Estimated by a model fitted to DFT

| Crystal | Theory | Remark | Work of separation [J/m²] |
|---|---|---|---|
| Ibam SiS2(100) grown on Cmc21 Zn2PN3(100) | ML-r²SCAN+rVV10 | - | 0.4 |
| Pm-3n Cr3Si(111) grown on Pm-3m TmIn3(100) | ML-r²SCAN+rVV10 | - | 3.2 |
| R-3m Bi2Te2Se(0001) on P42/nmc HfO2(101) | ML-r²SCAN+rVV10 | - | 0.3 |
| Fm-3m Cu(100) grown on P21/m ZrSe3(001) | ML-r²SCAN+rVV10 | this method failed a lab check: work of separation | 1.3 |
| Pnnm CuSe2(010) on Immm Rb2PtS2(001) | ML-r²SCAN+rVV10 | this method failed a lab check: work of separation | 0.4 |
| Cmce Bi2TeO6(110) grown on Cmc21 Bi2GeO5(110) | ML-r²SCAN+rVV10 | - | 2 |
| Pm-3m ScPd3(110) grown on Pm-3m YB6(110) | ML-r²SCAN+rVV10 | - | 4.5 |
| Fd-3m Ge(100) grown on Ibam SiSe2(010) | ML-r²SCAN+rVV10 | - | 0.3 |
| Fm-3m YSe(100) grown on Fm-3m TbAs(100) | ML-r²SCAN+rVV10 | - | 1.5 |
| C2/c Cu6Sn5(001) grown on P-3m1 Ta2C(01-11) | ML-r²SCAN+rVV10 | - | 2.7 |
| Pnma Co2Si(001) grown on R-3m Bi(01-12) | ML-r²SCAN+rVV10 | - | 1.9 |
| R-3m CuRhO2(01-12) grown on Cmce Ba2PdF6(100) | ML-r²SCAN+rVV10 | - | 1.4 |
| I4/mmm Gd2BiO2(103) grown on P-3m1 Ti2O(0001) | ML-r²SCAN+rVV10 | - | 3 |
| Pbca HfO2(011) on Cmcm TlI(010) | ML-r²SCAN+rVV10 | - | 0.6 |
| P4/mbm YB4(001) on R-3m Y2C(10-14) | ML-r²SCAN+rVV10 | - | 4.5 |
| I4/mmm In(101) on P-6m2 MoP(10-10) | ML-r²SCAN+rVV10 | - | 1.4 |
| Pm-3m TiTc(100) grown on I4/m Nb5Se4(110) | ML-r²SCAN+rVV10 | - | 2.6 |
| Amm2 BaTiO3(100) grown on P4/nmm PbBrF(001) | ML-r²SCAN+rVV10 | - | 0.5 |
| K(110) deposited on wurtzite-structured AlN(10−10) | ML-r²SCAN+rVV10 | this method failed its lab check | 0.8 |
| Im-3m Na(110) grown on P-3m1 Co2AlSi2(11-20) | ML-r²SCAN+rVV10 | - | 1.4 |
| P63/mmc Pm(0001) grown on Fm-3m Co2MnGe(110) | ML-r²SCAN+rVV10 | - | 3.3 |
| I4/mcm Nb5Ge3(101) on P42/mnm MoO2(101) | ML-r²SCAN+rVV10 | - | 3.3 |
| Cmmm Ta5B6(010) grown on P21/m MoTe2(001) | ML-r²SCAN+rVV10 | - | 1.1 |
| P4/nmm SrHCl(001) grown on C2/m AlNbO4(001) | ML-r²SCAN+rVV10 | - | 0.3 |